Estimated by a model fitted to DFT

{"compound": "zinc-blende GaAs", "space_group": "F-43m", "system": "Nb on Ga's site next to O on As's site", "method": "ML-estimated HSE06 hybrid DFT", "binding energy (positive if they attract) (Nb_Ga(0) + O_As(-1) → Nb_Ga–O_As(-1)) [eV]": 0.89}
{"compound": "InGaZnO4", "space_group": "P2/m", "system": "Al on Zn's site next to Se on O's site, an ordered alloy", "method": "ML-HSE06 hybrid DFT", "binding energy (positive if they attract) (Al_Zn(+1) + Se_O(+1) → Al_Zn–Se_O(+2)) [eV]": -0.52}
{"compound": "zinc-blende silicon carbide", "system": "N_Si–Na_i pair", "method": "ML-HSE06 hybrid DFT", "binding energy (positive if they attract) (Fermi level at mid-gap) [eV]": -0.17}
{"compound": "wurtzite zinc oxide", "system": "N–vacancy pair moving on the O sublattice, q=-1", "method": "ML-estimated r2SCAN meta-GGA", "migration barrier [eV]": 2.77}
{"compound": "zinc-blende Si0.5Ge0.5", "system": "C_Si–Cu_i pair, compositionally ordered alloy", "method": "ML-predicted HSE06 hybrid DFT", "binding energy (positive if they attract) (C_Si(0) + Cu_i(+1) → C_Si–Cu_i(+1)) [eV]": 0.21}
{"compound": "wurtzite AlN", "space_group": "P63mc", "system": "S on N's site next to interstitial Li", "method": "estimated HSE06 hybrid DFT", "binding energy (positive if they attract) (S_N(0) + Li_i(+1) + e⁻ → S_N–Li_i(0)) [eV]": 1.13}
{"compound": "zinc-blende ZnS", "space_group": "F-43m", "system": "Cl on S's site next to Na on Zn's site", "method": "ML-HSE06 hybrid DFT", "binding energy (positive if they attract) (Cl_S(+1) + Na_Zn(-1) → Cl_S–Na_Zn(0)) [eV]": 0.87}
{"compound": "monoclinic hafnium oxide", "space_group": "P21/c, No. 14", "system": "Cr_i–F_i pair", "method": "surrogate HSE06 hybrid DFT", "binding energy (positive if they attract) (Cr_i(+1) + F_i(-1) → Cr_i–F_i(0)) [eV]": 0.55}
{"compound": "β-gallium oxide", "system": "B_Ga–Hf_Ga pair", "method": "ML-HSE06 hybrid DFT", "binding energy (positive if they attract) (between neutral defects) [eV]": 0.19}
{"compound": "Al2O3", "space_group": "R-3c", "system": "Au migration by the interstitial mechanism, corundum, charge +3", "method": "estimated r2SCAN meta-GGA", "migration barrier [eV]": 2.54}
{"compound": "alpha-quartz SiO2", "space_group": "P3221", "system": "Ge on Si's site next to Si on O's site", "method": "ML-predicted HSE06 hybrid DFT", "remark": "shallow levels aren't counted", "transition level above valence band (+2/+1) [eV]": 2.77}
{"compound": "diamond cubic silicon", "system": "B_Si–Be_Si pair", "method": "ML-predicted HSE06 hybrid DFT", "binding energy (positive if they attract) (B_Si(-1) + Be_Si(-2) → B_Si–Be_Si(-3)) [eV]": -1.23}
{"compound": "ZrO2", "space_group": "P21/c", "system": "Sn migration by the interstitial mechanism, monoclinic, charge +2", "method": "ML-estimated r2SCAN meta-GGA", "migration barrier [eV]": 2.46}
{"compound": "zinc-blende boron arsenide", "system": "Cl_As–Na_B pair", "method": "surrogate HSE06 hybrid DFT", "binding energy (positive if they attract) (between neutral defects) [eV]": 3.55}
{"compound": "fcc iridium", "system": "Re–vacancy pair moving on the Ir sublattice", "method": "ML-estimated r2SCAN meta-GGA", "migration barrier [eV]": 2.65}
{"compound": "tetragonal strontium titanate", "space_group": "I4/mcm, No. 140", "system": "Hf_Sr–Hf_Ti pair", "method": "ML-predicted HSE06 hybrid DFT", "binding energy (positive if they attract) (Hf_Sr(0) + Hf_Ti(0) → Hf_Sr–Hf_Ti(0)) [eV]": 0.01}
{"compound": "zinc-blende indium phosphide", "space_group": "F-43m, No. 216", "system": "Ga_P–In_i pair", "method": "ML-HSE06 hybrid DFT", "remark": "shallow levels aren't counted", "transition level above valence band (+1/-1) [eV]": 1.19}
{"compound": "beta-Si3N4", "space_group": "P63/m", "system": "Ga on Si's site next to interstitial vanadium (V, which isn't a vacancy)", "method": "ML-HSE06 hybrid DFT", "remark": "shallow levels aren't counted", "transition level above valence band (-1/-2) [eV]": 5.42}
{"compound": "wurtzite GaN", "space_group": "P63mc", "system": "W on Ga's site next to interstitial Ga", "method": "estimated HSE06 hybrid DFT", "binding energy (positive if they attract) (Fermi level at the conduction band's bottom) [eV]": 2.19}
{"compound": "hexagonal lanthanum oxide", "system": "Br_O–Zr_La pair", "method": "ML-HSE06 hybrid DFT", "remark": "shallow levels aren't counted", "transition level above valence band (+4/+2) [eV]": 0.48}
{"compound": "c-indium oxide", "system": "Ga_In–Mn_i pair", "method": "ML-predicted HSE06 hybrid DFT", "binding energy (positive if they attract) (Ga_In(0) + Mn_i(+1) → Ga_In–Mn_i(+1)) [eV]": 0.47}
{"compound": "h-BN", "space_group": "P63/mmc", "system": "Li on B's site next to W on B's site", "method": "ML-predicted HSE06 hybrid DFT", "remark": "shallow levels aren't counted", "transition level above valence band (+1/0) [eV]": 1.78}
{"compound": "cubic magnesium oxide", "space_group": "Fm-3m, No. 225", "system": "Se_O–V_O pair", "method": "ML-estimated HSE06 hybrid DFT", "remark": "shallow levels aren't counted", "transition level above valence band (+2/+1) [eV]": 2.85}
{"compound": "CdTe", "space_group": "F-43m", "system": "Si migration by the vacancy mechanism, zinc-blende, on Cd's site, paired with a vacancy of Cd, charge -2", "method": "estimated HSE06 hybrid DFT", "migration barrier [eV]": 1.76}
{"compound": "germanium-I", "system": "Cu_Ge–Ga_Ge pair", "method": "ML-estimated HSE06 hybrid DFT", "binding energy (positive if they attract) (between neutral defects) [eV]": 0.31}
{"compound": "cuprite cuprous oxide", "system": "C_i diffusion, q=+4", "method": "ML-estimated r2SCAN meta-GGA", "migration barrier [eV]": 1.32}
{"compound": "zinc-blende aluminum arsenide", "space_group": "F-43m, No. 216", "system": "Mo_Al–W_Al pair", "method": "estimated HSE06 hybrid DFT", "binding energy (positive if they attract) (between neutral defects) [eV]": 0.6}
{"compound": "rhombohedral lithium tantalate", "system": "Ar_i diffusion, q=0", "method": "surrogate r2SCAN meta-GGA", "migration barrier [eV]": 0.94}
{"compound": "2H-molybdenum disulfide", "system": "Nb_Mo–Ta_Mo pair", "method": "ML-estimated HSE06 hybrid DFT", "binding energy (positive if they attract) (Fermi level at the conduction band's bottom) [eV]": -0.58}
{"compound": "rutile SnO2", "space_group": "P42/mnm", "system": "B on Sn's site next to Sb on Sn's site", "method": "ML-estimated HSE06 hybrid DFT", "remark": "shallow levels aren't counted", "transition level above valence band (+1/0) [eV]": 0.58}
{"compound": "monoclinic ordered Hf0.5Zr0.5O2", "space_group": "Pc, No. 7", "system": "Sc_Zr–V_Zr pair, compositionally ordered alloy", "method": "ML-HSE06 hybrid DFT", "binding energy (positive if they attract) (Sc_Zr(-1) + v_Zr(-4) → Sc_Zr–v_Zr(-5)) [eV]": -0.48}
{"compound": "zinc-blende gallium phosphide", "space_group": "F-43m, No. 216", "system": "W_Ga–V_Ga pair", "method": "ML-HSE06 hybrid DFT", "binding energy (positive if they attract) (W_Ga(+1) + v_Ga(-1) → W_Ga–v_Ga(0)) [eV]": 1.36}